cubic ZnS (110) contacted by YSi (010) by ML-r2SCAN+rVV10 with HSE06 band edges (remark: this method failed a lab check) → electron Schottky barrier 1.2 eV
Fm-3m Au(111) on P4/nmm CaHBr(001) by ML-r2SCAN+rVV10 with HSE06 band edges (remark: this method failed a lab check) → electron Schottky barrier 2.3 eV
SrS (100) contacted by PdCoO2 (0001), fit 2 by ML-r2SCAN+rVV10 with HSE06 band edges (remark: this method failed a lab check) → electron Schottky barrier 0.6 eV
Mg2NF (001) contacted by NbAs2 (001), fit 4 by ML-r2SCAN+rVV10 with HSE06 band edges (remark: this method failed a lab check) → electron Schottky barrier 1.2 eV
P-6m2 TaN(10-11) on P212121 BeO2H2(011) by ML-r2SCAN+rVV10 with HSE06 band edges (remark: this method failed a lab check) → electron Schottky barrier 1.8 eV
Im-3m W(110) on R-3m Ba2PCl(10-14) by ML-r2SCAN+rVV10 with HSE06 band edges (remark: this method failed a lab check) → electron Schottky barrier 0.1 eV
SrS (100) contacted by Pt2Si (112) by ML-r2SCAN+rVV10 with HSE06 band edges (remark: this method failed a lab check) → electron Schottky barrier 1.4 eV
CaS (100) contacted by YAg (100) by ML-r2SCAN+rVV10 with HSE06 band edges (remark: this method failed a lab check) → electron Schottky barrier 0.3 eV